Learned estimates of DFT results for real and hypothetical materials:

Calculations on the CsCl-type PrMg(100)/rhombohedral B$_6$P(0001) interface, coincidence cell 3 with ML-r²SCAN+rVV10 (remark: this method failed a lab check) yield a work of interfacial separation of 3.29 J/m2.
With ML-r²SCAN+rVV10, we obtain for the (01$\bar{1}$5) surface of rhombohedral Rh$_4$Ga (R$\bar{3}$m) an E$_{surf}$ of 2.27 J/m2.
With ML-HSE06, we obtain for monoclinic Pb$_3$HfO$_8$ (C2/c) a formation enthalpy of -1.43 eV/atom.
Calculations on rhombohedral Os$_4$Te$_3$Se$_2$S$_3$ (R3) with ML-r²SCAN+rVV10 yield a B$_0$ of 174 GPa.
With ML-HSE06+SOC, we obtain for the In$_x$Ga$_{1-x}$As (x = 0.375)/In$_{0.3125}$Al$_{0.1875}$Ga$_{0.5}$As heterojunction (substrate: AlAs$_{0.4375}$Sb$_{0.5625}$(001)) (remark: this method failed a lab check) a valence band step from In$_{0.3125}$Al$_{0.1875}$Ga$_{0.5}$As to In$_{0.375}$Ga$_{0.625}$As of 0.08 eV.
Calculations on Fm-3m BaSe(100) on P3221 SiO2(10-10) with ML-r²SCAN+rVV10 with HSE06 band edges yield a valence band step from SiO$_2$ to BaSe of 2.92 eV.
Calculations on a-SiO$_2$/(Yb,Sr)O$_x$/a-HfO$_2$ (Yb:Sr = 75:25 in the interlayer) with ML-r²SCAN (remark: a learned potential made the glass; this method failed a lab check; the HfO2 is largely crystalline) yield a gate threshold voltage shift of -0.528 V.
With ML-r²SCAN+rVV10, we obtain for 35.3Nb$_2$O$_5$·42.1HfO$_2$·15Y$_2$O$_3$·7.5ZrO$_2$ glass (remark: a learned potential made the glass) an energy of formation from the elements of -3.33 eV/atom.
With ML-HSE06+SOC, we obtain for Al0.125Ga0.875As/Al0.875Ga0.125P on GaAs(001) (remark: this method failed a lab check) a valence band step from Al$_{0.875}$Ga$_{0.125}$P to Al$_{0.125}$Ga$_{0.875}$As of 0.77 eV.
With an ML model of a dielectric-dependent hybrid+SOC, we obtain for β-AlIn0.25Ga0.75O3/β-Al1.5In0.5O3 on β-Al0.5Ga1.5O3(010) (remark: this method failed a lab check) a conduction band step from β-AlIn$_{0.25}$Ga$_{0.75}$O$_3$ to β-Al$_{1.5}$In$_{0.5}$O$_3$ of 0.17 eV.
With ML-r²SCAN, we obtain for orthorhombic KRbZnP$_2$O$_7$ (Pmc2$_1$) an average electron effective mass of 0.55 m0.
With ML-r²SCAN+rVV10, we obtain for cubic Nb$_3$Cr$_3$Te$_8$S$_4$ (P$\bar{4}$3m) a shear modulus G of 20.7 GPa.
With ML-r²SCAN, we obtain for amorphous Fe72Zr18Ti10 (remark: a learned potential made the glass) a mass density of 7.14 g/cm3.
Calculations on interstitial H in ZnSe (F-43m) with an ML model of the study of a defect (r²SCAN, against HSE06's band edges) (remark: further charges may be stable) yield a defect formation energy for a midgap Fermi level, minimized over the allowed atomic chemical potentials of 2.09 eV.
With ML-DD-RSH-CAM, we obtain for F vacancy in YF3 (Pnma) (remark: further charges may be stable) a (+/0) defect level above the top of the valence band of 8.76 eV.
With ML-r²SCAN, we obtain for orthorhombic Sc$_2$ZnCu$_3$Ag$_2$Bi$_6$ (Cmmm) a ρ(300 K) of 37.9 μΩ-cm.
Calculations on monoclinic Sr$_2$SnO$_2$S$_2$ (C2/m) with ML-r²SCAN (remark: without LO-TO splitting) yield a highest phonon wavenumber at q = 0 (without LO–TO splitting) of 603 1/cm.
Calculations on cubic BaO(100) on monoclinic Ag$_2$SiS$_3$(10$\bar{1}$) with ML-r²SCAN+rVV10 with HSE06 band edges yield a valence band step from Ag$_2$SiS$_3$ to BaO of 0.80 eV.
Calculations on amorphous SiO2/HfO2 with an oxide layer of 75% Zr and 25% Sm with ML-r²SCAN (remark: a learned potential made the glass; this method failed a lab check; the HfO2 is largely crystalline) yield a gate threshold voltage shift of -0.192 V.
With ML-r²SCAN+rVV10, we obtain for monoclinic Cu$_{16}$Hg$_8$Sn$_7$VSe$_8$S$_{24}$ (Cm) a formation enthalpy of -0.35 eV/atom.
With ML-r²SCAN, we obtain for Rh$_2$P on a Cd$_2$SeTe(110) substrate an areal energy density of the interface of 1.05 J/m2.
Calculations on the (0001) surface of trigonal Ca$_5$SnSe$_6$ (P$\bar{3}$m1) with ML-r²SCAN+rVV10 yield a VBM depth below vacuum of 5.22 eV.
With ML-r²SCAN+rVV10, we obtain for bilayer Pb3As2Te6 (remark: this method failed a lab check) an interlayer separation energy of 0.349 J/m2.
With ML-HSE06+SOC, we obtain for the AlAs$_{1-x}$Sb$_x$ (x = 0.9375)/Al$_{0.4375}$Ga$_{0.5625}$As$_{0.125}$Sb$_{0.875}$ heterojunction (substrate: GaAs(001)) (remark: this method failed a lab check) a conduction band step from AlAs$_{0.0625}$Sb$_{0.9375}$ to Al$_{0.4375}$Ga$_{0.5625}$As$_{0.125}$Sb$_{0.875}$ of 0.20 eV.
Calculations on S-site Cl in cubic PbS (lead sulfide) (Fm$\bar{3}$m) with ML-HSE06 (remark: further charges may be stable) yield a (+/0) defect level above the top of the valence band of 0.80 eV.
With ML-r²SCAN+U, we obtain for monoclinic LiCo$_2$NiC$_6$ (C2/m) an estimated bandgap energy of 0.00 eV.
With ML-r²SCAN+rVV10, we obtain for U(C2O4)2·2H2O (C2/c) a hole effective mass m$_p$* of 13.7 m0.
Calculations on Tm2Nb4Al6InPd5 (P4/nmm) with ML-r²SCAN yield a formation enthalpy of -0.68 eV/atom.
With ML-r²SCAN+rVV10 with HSE06 band edges, we obtain for Cu(001) on CaTiO3(100) (orthorhombic perovskite structure) an n-type Schottky barrier height of 0.18 eV.
Calculations on the (110) surface of orthorhombic Er$_2$Cu$_2$In (Cmmm) with ML-r²SCAN yield an E$_{surf}$ of 1.36 J/m2.
With ML-HSE06, we obtain for trigonal Na$_4$Ca$_2$O (P$\bar{3}$m1) an estimated bandgap energy of 0.00 eV.
Calculations on the a-ZrO$_2$/IrSb interface with ML-r²SCAN (remark: a learned potential made the glass; this method failed a lab check) yield a gate electrode EWF of 4.69 eV.